Within ML-r²SCAN, monoclinic U₂TlPd₆O₁₃ [C2/c] is found to have a vibrational free energy (600 K) of -66 meV/atom.
Within ML-r²SCAN+U, Tl2VH4 [Fdd2] is found to have a vibrational free energy (600 K) of -23 meV/atom.
MgV2Ge8Ir4Pt3 [I4mm] was studied in ML-r²SCAN, where its vibrational free energy (600 K) equals -154 meV/atom.
orthorhombic ZnFeCoS₄ [Imma] was studied in ML-r²SCAN+U, where its vibrational free energy (600 K) equals -92 meV/atom.